Surrogate-model predictions

3C-SiC, $\mathrm{Cd_{i}}$ migration, neutral charge state / estimated r²SCAN / migration barrier: 1.67 eV